To the reader: each result here is what a machine-learned model estimates the named functional would give, not a calculation or measurement. Some random noise has been added.

As for Al3Sc(111) on rhombohedral oxyfluoride-type YOF(0001) with H at an areal density of 3.5 nm^-2 where the two meet (remark: this method failed a lab check: a work of adhesion's change between two substrates), the separation energy per unit area (after relaxation, impurity kept on the side that minimizes the energy) with ML-estimated r2SCAN+rVV10 comes out at about 0.4 J/m².
When Fe on the Ge sublattice and Co at a site normally held by Ge side by side in SiGe, ordered as zinc blende (the real alloy is random) is treated with ML-estimated HSE06, the binding energy (drop in energy from two distant neutral defects to one neutral pair) is 0.3 eV.
The table lists the ML-estimated r2SCAN+rVV10 impurity-modified work of separation for the Ta(110)/BaO-ended BaTiO3(001) (cubic perovskite structure) interface with Mg at a coverage of 0.42 ML (remark: this method failed a lab check: a work of adhesion's change between two substrates) as 1.41 J/m2.
Estimated sequential binding energy (energy with which the preformed neutral cluster holds one further neutral interstitial) for the defect in silicon made by adding the Hf_i defect to a dopant-vacancy complex of composition MgV (ML-estimated HSE06): 3.0 eV.
Q: What is the ML-estimated HSE06 binding energy (separated minus paired, all defects neutral) for Bi at a site normally held by Si and a single P atom replacing Ge side by side in SiGe, ordered as zinc blende (the real alloy is random)? A: 0.5 eV.
For the neutral-pair binding energy (positive when the pair is more stable than its separate neutral parts) of Hf on the In sublattice and the Pt interstitial on neighbouring sites in In2O3, ML-estimated HSE06 yields 0.7 eV.
This section concerns the Nb3Ge/Si(111) heterointerface hosting an interstitial Ni atom (remark: an idealized interface), whose best-site segregation energy in ML-estimated r2SCAN is -1.91 eV.
When an interface holding an amount of N equivalent to 1/2 ML between Pt(111) and monoclinic tungsten trioxide-type WO3(001) (remark: not checked against measurements) is treated with ML-estimated r2SCAN, the relaxed film-substrate work of separation is 0.2 J/m2.
Note that the ML-estimated HSE06 defect-pair binding energy (all species neutral, positive for attraction) for BN (P63/mmc) with Ag at a site normally held by B sitting right next to Bi at a site normally held by N is about 4.94 eV.
With ML-estimated r2SCAN, the bulk-to-interface transfer energy (dopant energy at the best interface site minus that in the semiconductor) for the BaSi6/Si(001) heterointerface hosting one W atom in an interstitial position (remark: an idealized interface) is -1.28 eV.
In the ML-estimated HSE06 description of Y2O3 (Ia-3) containing Mg on the Y sublattice and a single Ru interstitial as nearest neighbours (remark: all defects neutral), the pairwise binding energy is 5.1 eV.
For the interstitial-to-cluster binding energy of a single Cr interstitial added to a vacant site bordered by one Ga in substitutional positions in Ge (Fd-3m) (remark: all defects neutral), ML-estimated HSE06 yields 3.1 eV.
